Surrogate-model predictions

crystal & symmetry & case & functional & remark & +1/0 level, VBM-referenced [eV] \\
\hline
wurtzite AlN & P63mc & Zr_Al-K_i complex & ML-estimated HSE06 & shallow levels aren't counted & 4.45 \\